Properties predicted by machine learning (not first-principles results).

## Au21Ag3Cr5Mn (Cmmm, no. 65)
ML-r²SCAN results
bulk modulus B0: 137 GPa

## Zr5FeGe3Ir2 (Pmm2, no. 25)
ML-r²SCAN results
bulk modulus B0: 153 GPa